Neural-network predictions for possibly hypothetical materials:

- AgTaO3/Ba0.5Ca0.5HfO3 on Sr0.5Pb0.5Sn0.75Ti0.25O3(001): an ML model of a dielectric-dependent hybrid + spin-orbit coupling (remark: this method failed a lab check) barrier height for holes going from AgTaO₃ to Ba₀.₅Ca₀.₅HfO₃ 0.94 eV
- ZnO (101̄0) (P6₃mc) contacted by SrTl (100) (Pm3̄m): ML-r2SCAN+rVV10 with HSE06 band edges (remark: this method failed a lab check) Schottky barrier height for electrons -0.17 eV
- Ba3Sr2CaI8Br4 (space group P21): ML-r2SCAN+rVV10 (remark: without LO-TO splitting) ω_max(Γ) 178 cm^-1
- Ni(111) on TaN-ended Ta2N(−12−11) (ε-Fe2N structure): ML-r2SCAN+rVV10 (remark: this method failed a lab check) interface separation energy 4.45 J/m²
- Ga₁₁As₄₁Se₄₈ glass (at.%): ML-r2SCAN+rVV10 (remark: a learned potential made the glass) formation energy -0.15 eV/atom
- TiAl2CuRhAu (space group Pmm2): ML-DFT-r2SCAN predicted band-gap energy 0.00 eV
- ZnₓCd₁₋ₓSe (x = 0.1875)/AlAs₁₋ₓSbₓ (x = 0.9375) heterojunction, pseudomorphic on In₀.₁₂₅Al₀.₈₇₅Sb(001): ML-HSE06 + spin-orbit coupling (remark: this method failed a lab check) barrier height for holes going from Zn₀.₁₈₇₅Cd₀.₈₁₂₅Se to AlAs₀.₀₆₂₅Sb₀.₉₃₇₅ -0.99 eV
- In0.4375Ga0.5625P/Al0.6875Ga0.3125As0.6875P0.3125 on GaAs(001): ML-HSE06 + spin-orbit coupling (remark: this method failed a lab check) barrier height for holes going from In₀.₄₃₇₅Ga₀.₅₆₂₅P to Al₀.₆₈₇₅Ga₀.₃₁₂₅As₀.₆₈₇₅P₀.₃₁₂₅ 0.01 eV
- SrN₂O₆ (100) (Pa3̄) on top of ScNbO₄ (010) (P2/c): ML-r2SCAN+rVV10 (remark: this method failed a lab check) work of separation per unit area 0.54 J/m²
- Mg₀.₅₆Si₀.₃₉Ti₀.₀₅O₁.₂₃N₀.₁₄ glass: an ML model of a learned potential mass per unit volume 2.81 g cm⁻³
- BaGeO₃/Y₀.₅Bi₀.₅Ga₀.₇₅Lu₀.₂₅O₃ heterojunction, pseudomorphic on LaGa₀.₇₅Sc₀.₂₅O₃(001): an ML model of a dielectric-dependent hybrid + spin-orbit coupling (remark: this method failed a lab check) barrier height for holes going from BaGeO₃ to Y₀.₅Bi₀.₅Ga₀.₇₅Lu₀.₂₅O₃ -0.94 eV
- Dy1 Hf7 Hg1 O16 (space group R3): ML-PBE0 (remark: 4f levels left out) predicted band-gap energy 2.78 eV
- Cu2CdSnTe3S (space group Cm), Pt on Sn's site: ML-r2SCAN+rVV10 with HSE06 band edges (remark: further charges may be stable) (+1/0) level relative to the valence band maximum 0.15 eV
- Cs1 S2 Sb1 (space group P1̄), iron-on-antimony substitution: ML-r2SCAN+rVV10 with HSE06 band edges (remark: further charges may be stable) (+1/0) level relative to the valence band maximum 0.44 eV
- InAlTe2 (space group I4/mcm), (001) surface: ML-DFT-r2SCAN ionisation energy 4.81 eV
- C₈H₁₄N₄OS (space group P1̄): ML-DFT-HSE06 high-frequency relative permittivity 2.83
- Al1 In2 N3 (space group I4̄m2): ML-r2SCAN+rVV10 compression modulus 164 GPa
- Co4 Fe1 Rh1 Y4 (space group R3̄): ML-DFT-r2SCAN formation energy -0.21 eV/atom
- barium aluminum sulfide (space group P2₁/c), Ba/Al site exchange, charge: 0: ML-DFT-r2SCAN formation energy of a pair of neighbouring anti-site defects 3.97 eV
- B1 Ni5 Sn1 (221) (space group P4/mmm): ML-DFT-r2SCAN vacuum work function 4.60 eV
- PtIn2 on SiGe(110): ML-r2SCAN with HSE06 band edges (remark: this method failed a lab check) Schottky barrier height for electrons 0.83 eV
- Mo1 O7 Sn2 (space group Ibam): ML-DFT-r2SCAN compression modulus 135 GPa
- Au1 In1 La2 Rh1 (space group P2₁/m): ML-DFT-r2SCAN intraband plasma frequency 2.79 eV
- Y4Si2C (space group Pbam): ML-DFT-r2SCAN intraband plasma frequency 1.30 eV